Estimated by a model fitted to DFT

ML-HSE06 run on 2H-WSe2 (P63/mmc), V_W vacancy paired with a C_i interstitial finished: binding energy, neutral complex from neutral partners = 3.71 eV
ML-predicted HSE06 run on 4H-SiC (P63mc), As_Si-Sn_C pair finished: binding energy of the +2 complex = -0.27 eV
ML-predicted HSE06 run on bixbyite In2O3, Zn on the In sublattice as a nearest neighbour of the O vacancy finished: reaction energy gain for Zn_In(-1) + v_O(+2) → Zn_In–v_O(+1) = 1.44 eV
ML-HSE06 run on germanium, Bi on the Ge site next to an extra, interstitial Ni atom finished: binding energy of the neutral pair = -0.1 eV